At the ML-DFT (r2SCAN) level, TiRu₂Si₂ (I4/mmm) shows a ⟨ε_2^inter⟩ (800–2500 nm) of 26.4.